Machine-learning estimates for known or invented materials (not simulated directly).

Compound & Symmetry & Functional & Shear modulus [GPa] \\
\hline
Mn$_2$Fe$_7$Si$_3$ & P$\bar{3}$m1 & ML-PBEsol & 138 \\
LaAu$_2$Al$_4$Si & Pmm2 & ML-r2SCAN & 53 \\
In$_4$Ni$_4$(TeO$_6$)$_3$(MnO$_4$)$_2$ & I$\bar{4}$ & ML-r2SCAN+rVV10 & 66 \\
Y$_2$Ge & Pnma & ML-r2SCAN+rVV10 & 37.5 \\
Cu$_2$Be$_{13}$Te$_{14}$ & Pm & ML-r2SCAN+rVV10 & 38.8 \\
Mn$_3$ReTc$_2$O$_9$ & P$\bar{3}$1m & ML-r2SCAN & 81 \\
Yb$_3$Sc$_3$CoNi$_6$Pd$_3$W$_2$ & C2 & ML-r2SCAN & 50 \\
Fe4Sn2Pd3Pt2 & P4/mmm & ML-r2SCAN & 49 \\
GdMg$_3$As$_3$Pd$_3$O$_{19}$ & P312 & ML-r2SCAN & 75 \\
NpP & Fm-3m & ML-r2SCAN & 58 \\
SrLa$_5$BiS$_7$ & R3 & ML-r2SCAN & 30.3 \\
Y$_6$N$_5$ & Immm & ML-r2SCAN & 104 \\
CaNaScF$_6$ & P$\bar{3}$1c & ML-r2SCAN & 26.9 \\
TaAl$_9$Cu$_3$P$_3$ & P$\bar{4}$ & ML-r2SCAN & 54 \\
In23MoAs8Te24 & Cm & ML-r2SCAN+rVV10 & 15.4 \\
Bi$_2$BaO$_4$ & P3m1 & ML-r2SCAN & 16.4 \\
Mo4Nb3Au & Pmmm & ML-r2SCAN & 84 \\
Fe2NiSiN & P4/mmm & ML-r2SCAN & 97 \\
Cr$_3$BSe$_6$ & Pnma & ML-r2SCAN & 40.7 \\
Hf3Ta8N7 & C2/m & ML-r2SCAN & 146 \\
Ba$_8$MgTi$_4$VIn$_5$ & P1 & ML-r2SCAN & 12.1 \\
minrecordite CaZn(CO$_3$)$_2$ & - & ML-r2SCAN+rVV10 & 43.2 \\
Ba$_5$P$_4$ & Pnma & ML-r2SCAN+rVV10 & 20.8 \\
Fe8In2Sn & C2/m & ML-r2SCAN & 47.9 \\
Nb$_3$CrO$_8$ & Cmmm & ML-r2SCAN & 101 \\
C$_{13}$H$_{14}$O$_5$ & P2$_1$ & ML-r2SCAN & 5.1 \\
AcSmMgSi$_2$ & P$\bar{3}$m1 & ML-r2SCAN & 48.7 \\
LaThMnSi$_2$Ni$_3$P$_2$ & P$\bar{4}$m2 & ML-r2SCAN & 74 \\
TiNbZn$_6$ & P4/mmm & ML-r2SCAN & 66 \\
Nb$_6$Fe$_4$Sb$_2$C$_7$ & P$\bar{3}$m1 & ML-r2SCAN & 83 \\
ZrCuZn & P$\bar{6}$2m & ML-r2SCAN & 58 \\
NaBa$_2$Sr$_2$SiS$_4$ & P$\bar{4}$ & ML-r2SCAN & 23.2 \\